Estimated by a model fitted to DFT

Crystal	Symmetry	Case	Method	Result
InGaZnO4	P2/m	mobile interstitial Mn [+1], ordered crystalline	ML-estimated HSE06	long-range migration barrier 0.6 eV
MgO	Fm-3m	Pt migration by the interstitial mechanism, rock-salt, charge +2	estimated r2SCAN	long-range migration barrier 1.21 eV
AlAs	F-43m	Sr substituting Al and migrating via a Al vacancy carrying total charge -4, zinc-blende	surrogate r2SCAN	diffusion barrier 2.39 eV
fluorite CaF2	-	vacancy-mediated Nb_Ca (V_Ca partner) carrying total charge -2	ML-estimated r2SCAN	long-range migration barrier 2.48 eV